Estimated by a model fitted to DFT

At the estimated r2SCAN+rVV10 level, InS(010) [Pnnm] on top of MgTe(10-10) [P6_3mc] shows an ideal work of separation (W_sep) of 0.64 J/m². At the estimated r2SCAN+rVV10 level, MoN(11-20) [P6_3mc] on top of WN(10-12) [P-6m2] shows an ideal work of separation (W_sep) of 4.01 J/m². At the estimated r2SCAN+rVV10 level, LaYO3(100) [Pnma] on top of SrS2(112) [I4/mcm] shows an ideal work of separation (W_sep) of 1.43 J/m². According to estimated r2SCAN+rVV10, TaSb2(001) [C2/m] on top of ScTaO4(110) [P2/c] (remark: this method failed a lab check: work of separation) has an ideal work of separation (W_sep) of 1.76 J/m². According to estimated r2SCAN+rVV10, P4/mmm Sr2Nb5O9(001) on Fm-3m MgO(100) (remark: this method failed a lab check: work of separation) has an ideal work of separation (W_sep) of 1.86 J/m². At the estimated r2SCAN+rVV10 level, Ta2C(0001) [P-3m1] on top of CaSO4(001) [Cmcm] (remark: this method failed a lab check: work of separation) shows an ideal work of separation (W_sep) of 0.67 J/m². According to estimated r2SCAN+rVV10, TaB(010) [Cmcm] on top of Al(100) [Fm-3m] has an ideal work of separation (W_sep) of 4.39 J/m². According to estimated r2SCAN+rVV10, W(100) [Im-3m] on top of PrHg(111) [Pm-3m] has an ideal work of separation (W_sep) of 3.07 J/m².